crystal & theory & remark & equilibrium contact angle [°] \\
\hline
Cu (001) in contact with Ta$_{2}$C (01−11) & ML-r²SCAN+rVV10 & this method failed a lab check & 44 \\